Values estimated by a neural network for known or invented materials (not first-principles results)

Q: What does ML-r²SCAN give for Sc3V3CuAgRu8 (R-3m, rhombohedral)?
A: The unscreened plasma frequency is 3.70 eV.